Properties predicted by machine learning for real and hypothetical materials (not simulated directly)

formula; space group; case; functional; remark; result
radium ytterbium fluoride RaYb2F8; No. 12; (001) facet; ML-DFT (r2SCAN); -; surface energy 0.52 J/m²
Fe; Pm-3n; dilute P solute; ML-DFT (r2SCAN); -; heat of solution from its element -0.70 eV
titanium hafnium carbide Ti7HfC8; No. 74; V_C migration, path: the easiest; ML-r2SCAN on a learned potential's paths; -; migration barrier 3.76 eV
amorphous Zr48Lu42Si10 oxide; -; -; ML-r2SCAN+rVV10; a learned potential made the glass; formation energy -3.66 eV/atom
AuCu on an InGaAs2(001) substrate; -; -; ML-DFT (r2SCAN); -; interface energy 0.70 J/m²
V-Cu-Zn compound VCu2Zn; No. 129; (101) facet; ML-DFT (r2SCAN); -; surface energy 1.97 J/m²
I-4 ZnIn2Se4(100)/P3121 BaZnO2(01-12) stack; -; -; ML-r2SCAN+rVV10 with HSE06 band edges; -; valence offset (film less substrate) 0.81 eV
calcium molybdenum antimonide Ca3Mo2Sb2; No. 71; -; ML-DFT (r2SCAN); -; plasma frequency 2.61 eV
Ag-Ni compound AgNi5; No. 216; Ag–Ni antisite pair, charge: 0; ML-DFT (r2SCAN); -; energy to exchange two nearby atoms -0.05 eV
Pm-3m Ti3InN(111) on top of P-3m1 Sm2O2Se(01-11), coincidence cell 2; -; -; ML-r2SCAN+rVV10; this method failed a lab check; work of separation 1.75 J/m²
amorphous Y13Ti55Se16S16; -; -; ML-DFT (r2SCAN); a learned potential made the glass; static dielectric constant 16.9
osmium indium germanide Os3In3Ge2; No. 2; (01-1) facet; ML-DFT (r2SCAN); -; work function 4.43 eV
rubidium potassium thallium iodide RbKTl2I4; No. 10; at a temperature of 300 K; ML-r2SCAN+rVV10; -; isotopically pure lattice thermal conductivity 0.46 W/(m K)
amorphous Zn0.54N0.46; -; -; ML-DFT (r2SCAN); a learned potential made the glass; formation energy -0.12 eV/atom
Sc-Ru-Ga compound Sc8Ru2Ga; No. 44; -; ML-DFT (r2SCAN); -; plasma frequency 1.60 eV
amorphous ScLuOx (Sc:Lu = 61:39); -; -; ML-r2SCAN+rVV10; a learned potential made the glass; formation energy -3.76 eV/atom
calcium copper tin selenide CaCu2SnSe4; No. 82; N replacing Se; ML-r2SCAN+rVV10 with HSE06 band edges; further charges may be stable; transition level above valence band (0/-1) 0.24 eV
Ag-Au-Zn compound Ag4AuZn3; No. 25; -; ML-DFT (r2SCAN); -; predicted band gap 0.00 eV
manganese cobalt silicide Mn6CoSi; No. 123; (100) facet; ML-DFT (r2SCAN); -; adsorption energy of N by r2SCAN -1.60 eV
amorphous W51Si49 oxide; -; -; ML-r2SCAN with HSE06's shift; "a learned potential made the glass; this method failed a lab check"; predicted Tauc gap 4.29 eV
SrCaMnWO6; F-43m; -; ML-r2SCAN+U; -; bulk modulus 142 GPa
Rb2Zr3OF12; No. 166; -; ML-hybrid DFT (HSE06); -; electronic permittivity 2.41
P4/nmm BiOBr(001) on top of C2/c Ta2O5(110); -; -; ML-r2SCAN+rVV10; this method failed a lab check; work of separation 0.37 J/m²
Ti-Ta-Nb-Rh compound TiTaNbRh; No. 216; -; ML-DFT (r2SCAN); -; plasma frequency 4.91 eV